bcc Nb(110)/hexagonal HfB2(10-11) interface, lattice match 2 by ML-r²SCAN+rVV10 (remark: this method failed a lab check) -> work of separation W_sep 4.31 J/m2
pyrochlore Bi2Ir2O7(110)/cubic AlAs(110) interface by ML-r²SCAN+rVV10 (remark: this method failed a lab check) -> work of separation W_sep 1.96 J/m2
cubic ZrRu(100)/hexagonal Ti2InN(10-10) interface by ML-r²SCAN+rVV10 (remark: this method failed a lab check) -> work of separation W_sep 2.96 J/m2
fcc Al(100)/monoclinic Ga4GeO8(001) interface by ML-r²SCAN+rVV10 (remark: this method failed a lab check) -> work of separation W_sep 1.75 J/m2
chalcopyrite ZnSnSb2(101)/bcc W(110) interface by ML-r²SCAN+rVV10 (remark: this method failed a lab check) -> work of separation W_sep 2.57 J/m2
tetragonal NbAs(001)/tetragonal SrO2(001) interface by ML-r²SCAN+rVV10 (remark: this method failed a lab check) -> work of separation W_sep 5.99 J/m2
tetragonal HfSiS(001)/monoclinic Ga2Se3(010) interface by ML-r²SCAN+rVV10 (remark: this method failed a lab check) -> work of separation W_sep 0.27 J/m2
Pnma PdSi(011) on I4/mmm Gd2BiO2(103) by ML-r²SCAN+rVV10 (remark: this method failed a lab check) -> work of separation W_sep 1.46 J/m2
Pm-3m HfIr3(100) on I-42d MgGeP2(110) by ML-r²SCAN+rVV10 (remark: this method failed a lab check) -> work of separation W_sep 3.98 J/m2
orthorhombic Ag2SiO3(010)/cubic HfO2(111) interface by ML-r²SCAN+rVV10 (remark: this method failed a lab check) -> work of separation W_sep 1.45 J/m2
cubic MgS(100)/rhombohedral NaYS2(10-14) interface by ML-r²SCAN+rVV10 (remark: this method failed a lab check) -> work of separation W_sep 0.86 J/m2
P63/mmc LiO(11-20) on Pnma GdGaO3(100) by ML-r²SCAN+rVV10 (remark: this method failed a lab check) -> work of separation W_sep 1.74 J/m2
tetragonal Sn(100)/cubic YZn(100) interface, lattice match 3 by ML-r²SCAN+rVV10 (remark: this method failed a lab check) -> work of separation W_sep 2.36 J/m2
trigonal CaMg2Bi2(0001)/orthorhombic Ba3P4(010) interface by ML-r²SCAN+rVV10 (remark: this method failed a lab check) -> work of separation W_sep 0.73 J/m2
F-43m VFeSb(110) on P63mc CdS(10-10) by ML-r²SCAN+rVV10 (remark: this method failed a lab check) -> work of separation W_sep 1.39 J/m2
cubic CdTe(110)/cubic PdCu3(110) interface by ML-r²SCAN+rVV10 (remark: this method failed a lab check) -> work of separation W_sep 1.72 J/m2
cubic CaTe(100)/rhombohedral NaNO3(10-14) interface, lattice match 2 by ML-r²SCAN+rVV10 (remark: this method failed a lab check) -> work of separation W_sep 0.35 J/m2
tetragonal NbAs(001)/hexagonal WC(10-10) interface by ML-r²SCAN+rVV10 (remark: this method failed a lab check) -> work of separation W_sep 5.19 J/m2
zinc-blende ZnTe(100)/tetragonal BaTe3(100) interface by ML-r²SCAN+rVV10 (remark: this method failed a lab check) -> work of separation W_sep 0.92 J/m2
Pm-3m Sc3InN(100) on P6322 BaAl2O4(0001) by ML-r²SCAN+rVV10 (remark: this method failed a lab check) -> work of separation W_sep 2.30 J/m2
CsCl-type NdHg(100)/trigonal MgAl2C2(0001) interface by ML-r²SCAN+rVV10 (remark: this method failed a lab check) -> work of separation W_sep 1.50 J/m2
R-3m RbLuS2(10-14) on P2/c ScTaO4(11-1), fit 2 by ML-r²SCAN+rVV10 (remark: this method failed a lab check) -> work of separation W_sep 0.82 J/m2
tetragonal MoSi2(101)/rhombohedral RbSmSe2(10-14) interface by ML-r²SCAN+rVV10 (remark: this method failed a lab check) -> work of separation W_sep 0.80 J/m2
orthorhombic YSi(001)/tetragonal Nb4O5(100) interface, lattice match 2 by ML-r²SCAN+rVV10 (remark: this method failed a lab check) -> work of separation W_sep 2.68 J/m2